# Output of a DFT surrogate for real and hypothetical materials (not simulated directly)

We ran ML-r2SCAN on Co2RhSi9 (P4/mmm) and found that its cohesive energy (E_coh) is 4.90 eV/atom.

We ran ML-r2SCAN+rVV10 on Cl (Cmce) and found that its estimated lowest direct bandgap is 2.53 eV.

We ran ML-r2SCAN on Pd6NiTe2 (P-62m) and found that its interband contribution to ε_2 at 1.5 eV is 27.4.

When Ag6Zn2Te (P-42c) is calculated with ML-r2SCAN, the E_form (SOC) is 0.01 eV/atom.

We ran ML-HSE06 + spin-orbit coupling on the In0.375Ga0.625As0.5Sb0.5/InAlAs (In fraction 0.625) heterojunction, strained to InP (110) and found that its estimated band gap E_g of In0.625Al0.375As is 1.16 eV.

When HfIr6Sb (P4/mmm) is calculated with ML-r2SCAN, the 12 component of the elastic stiffness tensor in Voigt notation is 186 GPa.

When MnCO3 (R-3c) is calculated with ML-HSE06, the n_max − n_min is 0.188.

We ran ML-r2SCAN on Zr3As2Se4 (Immm) and found that its largest principal plasma frequency is 3.70 eV.

We ran ML-HSE06 + spin-orbit coupling on the GaAs/Al0.25Ga0.75As0.625Sb0.375 heterojunction, strained to InP (110) and found that its estimated band gap E_g of GaAs is 0.541 eV.

When Gd3Pa2Te12Se2 (P-3m1) is calculated with ML-r2SCAN, the ρλ product along the best axis is 28.3 ×10⁻¹⁶ Ω m².

We ran ML-r2SCAN shifted to the HSE06 gap on Ra3Tl2UO9 (P-3m1) and found that its n_o(589 nm) is 2.33.

We ran ML-r2SCAN on NbNiZn2Ir2Al2 (P-4m2) and found that its mean sound velocity v_m is 2.87 km/s.